## glassy 45.7Al₂O₃·45HfO₂·9.3Ta₂O₅
ML-r²SCAN results
remark: a learned potential made the glass
static dielectric constant: 12.9

## Ni₁₅O₁₆ [I4/mmm]
ML-r²SCAN+U results
shear modulus: 95 GPa

## Sc2Cu2NiIrRh2 [Pmmm]
ML-r²SCAN results
resistivity at 300 K: 15.6 μΩ cm

## a-Al₂O₃ with a Tl₃Cd overlayer
ML-r²SCAN results
remark: a learned potential made the glass; this method failed a lab check
effective work function: 3.75 eV

## Ca₃BiI₃ [Pmmm], (110) facet
ML-r²SCAN results
ionization potential: 4.22 eV

## Hf3Ti3B4C4 [Cmcm]
ML-r²SCAN results
bulk modulus: 248 GPa

## Fm-3m ZrN(100) on top of Cmcm SnSe(010)
ML-r²SCAN+rVV10 results
remark: this method failed a lab check
work of separation: 0.96 J/m²

## P63/mmc AgCoO2(10-10) on I41/amd Mo2N(001)
ML-r²SCAN+rVV10 results
remark: this method failed a lab check
work of separation: 2.31 J/m²

## Al0.5Ga0.5As0.8125Sb0.1875/AlAs on AlP(001)
ML-HSE06+SOC results
remark: this method failed a lab check
electron barrier from the first layer into the second: -0.20 eV

## glassy 29.9Al₂O₃·27.6Nb₂O₅·42.5ZrO₂
ML-r²SCAN+rVV10 results
remark: a learned potential made the glass
density: 4.47 g/cm³

## Pt(111)/monolayer WSi₂N₄
ML-r²SCAN+rVV10 with HSE06 band edges results
remark: this method failed a lab check
electron barrier: 1.98 eV

## BiMn₂O₂(AsO₄) [Pnma], (100) facet
ML-r²SCAN results
surface energy: 0.61 J/m²

## Cmc2₁ SrBi₂Ta₂O₉(100) on top of P3₁21 Te(10-10)
ML-r²SCAN+rVV10 results
remark: this method failed a lab check
work of separation: 0.36 J/m²

## BeSe [P-3m1]
ML-HSE results
predicted band gap: 3.63 eV

## Cs3TlHg2Au3Se6 [P2/m]
ML-r²SCAN and r²SCAN+rVV10 results
static permittivity: 11.5

## P4₂/nmc ZrO₂(100) on a Pm-3m TlBr(110) substrate, coincidence cell 2
ML-r²SCAN+rVV10 with HSE06 band edges results
valence offset (film less substrate): -1.67 eV